# Predictions of a model fitted to DFT (not first-principles results)

[ML-r²SCAN with hybrid band edges, after melting in r²SCAN] a-Hf2B2O7/monolayer MoSe2 interface (remark: this method failed a lab check): conduction-band offset ΔE_c (insulator relative to the semiconductor) = 2.10 eV